{"formula": "FeMgO₃", "sg": "No. 221", "case": "point defect v_{O}⁰, under oxygen-rich conditions", "xc": "ML-r2SCAN+U", "formation energy [eV]": 0.03}
{"formula": "ordered K₀.₅Na₀.₅MoO₃", "sg": "No. 123", "case": "point defect v_{K}⁰, under potassium-rich conditions", "xc": "ML-r2SCAN", "formation energy [eV]": 2.65}
{"formula": "ordered Sc₁.₅In₀.₅N", "sg": "No. 194", "case": "point defect v_{In}⁰, under indium-rich conditions", "xc": "ML-r2SCAN", "formation energy [eV]": 2.18}
{"formula": "Ga₂Nd", "sg": "No. 191", "case": "point defect v_{Ga}⁰, under gallium-rich conditions", "xc": "ML-r2SCAN", "formation energy [eV]": 2.13}
{"formula": "Fe₉Nb₂Zr", "sg": "No. 166", "case": "point defect v_{Nb}⁰, under niobium-rich conditions", "xc": "ML-r2SCAN", "formation energy [eV]": 3.06}
{"formula": "O₂ScSn", "sg": "No. 12", "case": "point defect v_{Sc}⁰, under scandium-rich conditions", "xc": "ML-r2SCAN+U", "formation energy [eV]": 8.43}
{"formula": "Mg₃N₄SiSr", "sg": "No. 88", "case": "point defect v_{N}⁰, under nitrogen-rich conditions", "xc": "ML-r2SCAN", "formation energy [eV]": 4.64}
{"formula": "LaGeAl2", "sg": "Cmcm", "case": "neutral La vacancy, La-rich", "xc": "ML-r2SCAN", "formation energy [eV]": 3.39}
{"formula": "Te2NS", "sg": "P63/mmc", "case": "neutral Te vacancy, Te-rich", "xc": "ML-r2SCAN", "formation energy [eV]": -0.43}
{"formula": "MnAl4Zn2Ag13", "sg": "P-3m1", "case": "neutral Mn vacancy, Mn-rich", "xc": "ML-r2SCAN", "formation energy [eV]": 0.37}
{"formula": "antifluorite disodium oxide", "case": "point defect v_{O}⁰, under oxygen-rich conditions", "xc": "ML-r2SCAN", "formation energy [eV]": 5.46}
{"formula": "S₆Sr₃TiZn", "sg": "No. 15", "case": "point defect v_{S}⁰, under sulfur-rich conditions", "xc": "ML-r2SCAN+U", "formation energy [eV]": 2.41}
{"formula": "Sc2AlSe", "sg": "P63/mmc", "case": "neutral Se vacancy, Se-rich", "xc": "ML-r2SCAN", "formation energy [eV]": 4.47}
{"formula": "C₂RhU₂", "sg": "No. 139", "case": "point defect v_{C}⁰, under carbon-rich conditions", "xc": "ML-r2SCAN", "formation energy [eV]": 1.37}
{"formula": "Ca4Pd2N", "sg": "I4/mmm", "case": "neutral N vacancy, N-rich", "xc": "ML-r2SCAN", "formation energy [eV]": 2.12}
{"formula": "O₅Si₂Sr", "sg": "No. 15", "case": "point defect v_{O}⁰, under oxygen-rich conditions", "xc": "ML-r2SCAN", "formation energy [eV]": 5.63}
{"formula": "BaCuS₃Y", "sg": "No. 63", "case": "point defect v_{Cu}⁰, under copper-rich conditions", "xc": "ML-r2SCAN", "formation energy [eV]": 1.01}
{"formula": "C₂O₈SiTi", "sg": "No. 2", "case": "point defect v_{O}⁰, under oxygen-rich conditions", "xc": "ML-HSE06", "formation energy [eV]": 3.82}
{"formula": "Ba₂Co₂O₅", "sg": "No. 4", "case": "point defect v_{Ba}⁰, under barium-rich conditions", "xc": "ML-r2SCAN", "formation energy [eV]": 7.54}
{"formula": "C₄Lu₃", "sg": "No. 5", "case": "point defect v_{C}⁰, under carbon-rich conditions", "xc": "ML-r2SCAN", "formation energy [eV]": 0.85}
{"formula": "Cl₂₆Na₂₈O", "sg": "No. 160", "case": "point defect v_{Na}⁰, under sodium-rich conditions", "xc": "ML-r2SCAN+rVV10", "formation energy [eV]": 3.19}
{"formula": "Mg₂N₃P", "sg": "No. 9", "case": "point defect v_{N}⁰, under nitrogen-rich conditions", "xc": "ML-r2SCAN", "formation energy [eV]": 4.05}
{"formula": "C₂₁H₁₂OS₂", "sg": "No. 13", "case": "point defect v_{O}⁰, under oxygen-rich conditions", "xc": "ML-r2SCAN+rVV10", "formation energy [eV]": 3.40}
{"formula": "CoZr₃", "sg": "No. 136", "case": "point defect v_{Co}⁰, under cobalt-rich conditions", "xc": "ML-r2SCAN", "formation energy [eV]": 1.66}